ML-r2SCAN+rVV10 with HSE06 band edges predicts that SnS monolayer on a NbSe₂ electrode (remark: this method failed a lab check) has a barrier height ΦBn of 1.9 eV.